According to ML-DFT (r2SCAN), SbTePtRh (P63/mmc) has a C44 of 46.2 GPa.

According to ML-DFT (r2SCAN), Ni2SnS (P-3m1) has a C44 of 40.0 GPa.

At the ML-DFT (r2SCAN) level, NaIn3F6 (sodium indium fluoride) (Fm-3m) shows a C44 of 12.4 GPa.

According to ML-DFT (r2SCAN), the Mn-Be-Ir-Pt compound Mn2Be24Ir5Pt3 (C2) has a C44 of 136.6 GPa.

At the ML-r²SCAN+rVV10 level, InGaS2 (C2/c) shows a C44 of 14.7 GPa.

At the ML-r²SCAN+rVV10 level, Y3Se2S (P-3m1) shows a C44 of 61.1 GPa.

According to ML-r²SCAN+rVV10, Li4Pr4Ge3TeSe11 (P1) has a C44 of 28.9 GPa.

At the ML-r²SCAN+U and HSE06 level, Rb2CuCl3F (Amm2) shows a C44 of 9.8 GPa.

At the ML-DFT (r2SCAN) level, AcLa(BO3)2 (R-3) shows a C44 of 32.8 GPa.

According to ML-r²SCAN+rVV10, the Ca-Rh compound Ca2Rh (I4/mmm) has a C44 of 17.7 GPa.

At the ML-DFT (r2SCAN) level, V3Ag3Sb4As6S27O3 (Cm) shows a C44 of 13.2 GPa.

At the ML-DFT (r2SCAN) level, Y10Mg14InGa5Ni2 (P63/mmc) shows a C44 of 35.7 GPa.

According to ML-DFT (r2SCAN), CaInB12 (calcium indium boride) (P4/mmm) has a C44 of 44.1 GPa.

At the ML-r²SCAN+U level, Zr3V5Bi3O21 (zirconium vanadium bismuth oxide) (Amm2) shows a C44 of 56.0 GPa.

At the ML-r²SCAN+rVV10 level, ZnBe2Te3 (zinc beryllium telluride) (Cmc21) shows a C44 of 34.0 GPa.

At the ML-DFT (r2SCAN) level, Ac2BiO2 (actinium bismuth oxide) (Cmcm) shows a C44 of 25.5 GPa.

At the ML-DFT (r2SCAN) level, NaZnVO4 (sodium zinc vanadium oxide) (Cmcm) shows a C44 of 29.5 GPa.

At the ML-DFT (r2SCAN) level, the V-Fe-Co compound V4FeCo3 (R-3m) shows a C44 of 97.3 GPa.

At the ML-DFT (r2SCAN) level, the Y-Pt-Ga compound YPt2Ga2 (I4/mmm) shows a C44 of 36.9 GPa.

At the ML-r²SCAN+rVV10 level, C12H8Br2N4Ni (Fdd2) shows a C44 of 4.7 GPa.

At the ML-DFT (r2SCAN) level, LuScCo2Sb2 (lutetium scandium cobalt antimonide) (I-42m) shows a C44 of 64.1 GPa.

According to ML-r²SCAN+U, SiSO4 (Cmcm) has a C44 of 29.7 GPa.

At the ML-DFT (r2SCAN) level, the Sr-Ca-Pd-Au compound SrCaPdAu (Amm2) shows a C44 of 23.3 GPa.

At the ML-DFT (r2SCAN) level, Ba2Zr3As3Pt7Au3 (P4mm) shows a C44 of 34.4 GPa.

At the ML-DFT (r2SCAN) level, YPtRhCu2C (I-4m2) shows a C44 of 40.8 GPa.

At the ML-DFT (r2SCAN) level, the La-Co-In compound LaCoIn5 (P4/mmm) shows a C44 of 37.6 GPa.

At the ML-DFT (r2SCAN) level, YAuMg6 (P4/mmm) shows a C44 of 41.4 GPa.

At the ML-DFT (r2SCAN) level, Ca3La6CdRu2Pb3 (R-3m) shows a C44 of 24.7 GPa.

According to ML-DFT (r2SCAN), NaBi3F10 (sodium bismuth fluoride) (P63) has a C44 of 28.3 GPa.

According to ML-DFT (r2SCAN), Pd5Sb3 (palladium antimonide) (Pnma) has a C44 of 27.4 GPa.

According to ML-DFT (r2SCAN), Ga3AlB4 (gallium aluminum boride) (Pmmm) has a C44 of 34.5 GPa.

At the ML-DFT (r2SCAN) level, Te2Ir2Zn (Immm) shows a C44 of 27.1 GPa.